Surrogate-model predictions

## β-SiC, complex of a phosphorus atom occupying a silicon site and a Fe_i interstitial
estimated HSE06 results
binding energy of the +1 complex: 0.05 eV

## monoclinic HfO2, single Li atom replacing Hf paired with O substituting for Hf at nearest-neighbour distance
surrogate HSE06 results
stabilization energy of the pair in Li_Hf(-1) + O_Hf(0) → Li_Hf–O_Hf(-1): 1.44 eV

## Hf0.5Zr0.5O2 in hafnia's polar orthorhombic form, with Hf and Zr in alternate (001) planes, Ti on the Hf sublattice in the first coordination shell of W on the Hf sublattice
estimated HSE06 results
pair binding energy at total charge +3: 0.05 eV

## α-Al2O3 (R-3c), W_Al substitutional defect and the Al monovacancy side by side
ML-estimated HSE06 results
binding energy (positive if they attract) (W_Al(0) + v_Al(-3) → W_Al–v_Al(-3)): 0.43 eV

## zinc-blende SiGe (F-43m), Zn substituting for Ge next to substitutional Sc on the Ge site, an ordered alloy
ML-HSE06 results
binding energy for Sc_Ge(-1) + Zn_Ge(-2) + h⁺ → Sc_Ge–Zn_Ge(-2): -0.12 eV

## zinc-blende CdTe, nearest-neighbour configuration of Sc substituting for Cd and the H_i defect
estimated HSE06 results
binding energy with the Fermi level at the valence band's top: -0.2 eV

## anatase TiO2, complex of magnesium substituting for titanium and zirconium in place of one titanium atom
ML-HSE06 results
energy gain upon Mg_Ti(-2) + Zr_Ti(0) → Mg_Ti–Zr_Ti(-2): -0.04 eV

## wurtzite GaN, N monovacancy with Cl at a site normally held by N as its nearest neighbour
ML-predicted HSE06 results
complex binding energy for total charge +2: 0.54 eV

## ceria (CeO2), niobium replacing a cerium atom next to a tellurium atom occupying an oxygen site
estimated HSE06 results
neutral complex dissociation energy: 1.17 eV

## alpha-quartz SiO2 (P3221), substitutional C on the O sublattice next to Te at an O site
surrogate HSE06 results
binding energy evaluated at the conduction band's bottom: 1.27 eV

## bulk 2H-MoS2, Al on Mo's site next to Al on Mo's site
estimated HSE06 results
binding energy (positive if they attract) (Al_Mo(-1) + Al_Mo(-1) + h⁺ → Al_Mo–Al_Mo(-1)): 0.24 eV

## germanium, Te in place of one Ge atom next to an extra, interstitial Li atom
ML-predicted HSE06 results
binding energy for all-neutral constituents: 0.06 eV

## cubic Y2O3 (Ia-3), nearest-neighbour configuration of the Y_O substitutional defect and S occupying one O site
ML-estimated HSE06 results
reaction energy gain for S_O(0) + Y_O(+5) → S_O–Y_O(+5): 1.1 eV

## sinoite (Si2N2O), interstitial Li directly beside a vacancy left by a missing Si atom
ML-HSE06 results
energy lowering upon pairing, v_Si(0) + Li_i(+1) → v_Si–Li_i(+1): 1.03 eV

## silicon, single F atom replacing Si and Sn on the Si sublattice side by side
surrogate HSE06 results
binding energy (positive if they attract) (Fermi level at mid-gap): 0.88 eV

## ZB GaAs, substitutional Ba on the Ga site as a nearest neighbour of a vacancy on the As sublattice
ML-HSE06 results
Fermi-level-dependent binding energy at the valence band's top: 1.87 eV